Approximate values from a learned model for known or invented materials (not simulated directly)

formula & space group & case & method & remark & result \\
\hline
MgAu2Sn & Cmcm & Sn and Au on each other's sites, charge: 0 & ML-r2SCAN meta-GGA & - & energy cost of swapping two nearby atoms 0.72 eV \\
monolayer MoSSe (Se side down) on PtTe & - & - & ML-r2SCAN+rVV10 with HSE06 band edges & this method failed a lab check & barrier height Φ$_{Bn}$ 1.17 eV \\
monoclinic CaAlBO$_4$ & P2$_1$ & (012)-oriented surface & ML-r2SCAN meta-GGA & - & E$_{surf}$ 1.06 J/m² \\
amorphous Al$_2$O$_3$-doped ZnO (7.5 mol% Al$_2$O$_3$) & - & - & ML-r2SCAN+rVV10 & a learned potential made the glass & energy of formation from the elements -1.81 eV/atom \\
rhombohedral Si$_2$O$_3$ & R32 & substitutional aluminum on the oxygen site (Al$_{O}$) & ML-r2SCAN with HSE06 band edges & further charges may be stable & charge-state transition level (+/0) referenced to the VBM 2.30 eV \\
Ag(111) on a MnP-structured PdSi(111) substrate & - & - & ML-r2SCAN+rVV10 & this method failed a lab check & work of interfacial separation per unit area 2.16 J/m² \\
tetragonal RbLaNd$_7$Tl$_7$S$_{16}$ & P4nc & (110)-oriented surface, from the bulk band edges & ML-HSE06 hybrid DFT & 4f levels left out & ionization potential 4.68 eV \\
orthorhombic Si$_2$N$_2$O(110)/cubic BaSnO$_3$(110) & - & - & ML-r2SCAN+rVV10 with HSE06 band edges & - & valence band offset E$_v$(Si$_2$N$_2$O) − E$_v$(BaSnO$_3$) 1.01 eV \\